Compound & Method & Remark & Result \\
\hline
AlAsP (43.75% P)/In$_{0.0625}$Al$_{0.9375}$As$_{0.5}$Sb$_{0.5}$ grown on In$_{0.25}$Ga$_{0.75}$As(001) & ML-HSE06+SOC & this method failed a lab check & hole barrier from the first layer into the second -0.79 eV \\
amorphous Si12Se45Zr43 & ML-r2SCAN+rVV10 & a learned potential made the glass & formation energy -1.12 eV/atom \\